Surrogate-model predictions for materials that may not exist

formula; symmetry; method; maximum longitudinal phonon frequency at the Gamma point [cm⁻¹]
AgSrF4; P1, No. 1; ML-r2SCAN; 470
ScCuLaSrO5; Cm, No. 8; ML-r2SCAN; 708
In2ZnSe2Te2; P1, No. 1; ML-r2SCAN+rVV10; 225
ZrZnSr2S5; Cmc2_1, No. 36; ML-r2SCAN; 365
tetragonal InLiO2; -; ML-r2SCAN; 649
AlMgGd3S7; P6_3, No. 173; ML-r2SCAN; 485
Zr2InNaF11; P-1, No. 2; ML-r2SCAN; 616
RhFeBiO4; Pnma; ML-r2SCAN+U; 635
Zn3Te2S; Cc, No. 9; ML-r2SCAN+rVV10; 316
Tm2SO6; Pmn2_1, No. 31; ML-r2SCAN; 1105
CuSnIrSe4; Imma; ML-r2SCAN; 247
CrCsAs2S7; C2, No. 5; ML-r2SCAN; 436
Bi3LaTe6; C2/m, No. 12; ML-r2SCAN; 155
Ta2CuO6; P-1, No. 2; ML-r2SCAN; 931
Bi3RbCs2Se6; P-1, No. 2; ML-r2SCAN+rVV10; 195
Na3YCl6; P21/c; ML-r2SCAN+rVV10; 309
PaPb2K3S6; C2/m, No. 12; ML-r2SCAN; 308
PdBa6Se5; C2/m, No. 12; ML-r2SCAN+rVV10; 164
PtK2OF5; Cmcm, No. 63; ML-r2SCAN+U; 870
InAl6YN8; Pna2_1, No. 33; ML-r2SCAN; 872
Zn2SiS4; I-42d; ML-r2SCAN; 555
Pt3Ir2P10; P2_1/c, No. 14; ML-r2SCAN; 491
Ga2K2GeS6; Fdd2, No. 43; ML-r2SCAN; 428
ordered CuCd0.5Zn0.5Se0.5S1.5; Cm, No. 8; ML-r2SCAN; 334
BeCaTe2; Pmn2_1, No. 31; ML-r2SCAN+rVV10; 480
RbAuF4; I4/mcm; ML-r2SCAN; 632
Si2(CN2)N2; P-3m1; ML-r2SCAN; 2493
BaPdO3; R-3; ML-r2SCAN+U; 624
Fe2ZnO4; Fd-3m, No. 227; ML-r2SCAN; 639
Mn3In6Te4S8; P-43m; ML-r2SCAN+rVV10; 334
TaLi7S6; R3, No. 146; ML-r2SCAN; 483
RbAl3Se2O6F6; P6_3mc, No. 186; ML-r2SCAN; 940